Estimates, from a fitted model

For each compound: ML-estimated bandgap [eV]; ML-estimated Young modulus [GPa]; ML-estimated thermal conductivity [W/m·K]; ML-estimated volume per atom [Å³ per atom]
Pb2LuO4, 2.39, 75, 1.7, 16.83
NaB3Te10Sb2, 0.90, 26, 0.9, 29.5
Sb3S3.84IO0.16, 1.69, 32, 0.76, 26.8
Hg2Ge0.92Sn0.08Se4, 1.17, 45, 0.68, 26.2
NiC2N2O2, 3.43, 66, 5.6, 11.90
Zn0.16Mg0.84S, 4.55, 110, 2.7, 17.89
In8S3.8Te11.2, 1.21, 34, 0.63, 31.1
Li3NdAs2O8, 5.29, 110, 2.4, 11.91
Yb3ClO4, 3.91, 130, 4.0, 15.13
K0.3Rb0.7I, 5.68, 13, 1.4, 47.9
GeBiTe3, 0.15, 39, 0.71, 32.2
Na2Hg(GeS3)2, 2.69, 32, 0.9, 24.0
NiGa1.96Al0.04O4, 3.90, 210, 5.5, 10.13
GaSbTe0.3, 0.65, 72, 3.2, 28.7
Yb2BaCl8, 4.05, 43, 0.8, 25.7
LaEr0.03Y0.97Te3, 0.73, 60, 0.9, 32.4
Y0.7Gd0.3GaO3, 5.05, 200, 4.1, 12.21
Pb0.8Hg0.2Br, 2.19, 24, 0.60, 31.7
Cs2SnI0.11Cl5.89, 4.33, 13, 0.74, 31.2
Li0.9Zn0.1Ge1.86Ga0.14N3, 3.69, 210, 15, 11.36
La0.95Ce0.05Mg2H7Pd, 0.98, 100, 3.7, 10.45
Mn4CaRb12As2O16, 2.71, 45, 1.0, 19.29
ICl2.94Br0.06, 2.18, 14, 0.8, 30.7
Fe3Te2Na9O9, 1.88, 61, 1.8, 15.55
AgInBe2Se4, 2.22, 70, 1.8, 21.6
TaZn2O3, 2.31, 140, 3.2, 12.44
Ce2PtS5Zn, 1.30, 90, 1.4, 21.3
V6Sc2Ba3H6O18, 1.67, 120, 2.3, 11.65
Ba0.75Ca0.25Cr2CoO5, 1.97, 150, 2.5, 11.98
Na2CdGeS4, 2.93, 33, 1.5, 23.9
HgCuLiGeSe4, 1.05, 50, 1.0, 23.3
Mg3Fe2O6 (#58), 2.28, 210, 9, 10.30